Estimated by a model fitted to DFT

compound; system; theory; remark; position of the +3/+2 level above the VBM [eV]
baddeleyite (ZrO2); nearest-neighbour configuration of the O-on-Zr substitution and the P-on-Zr substitution; ML-estimated HSE06; shallow levels aren't counted; 0.98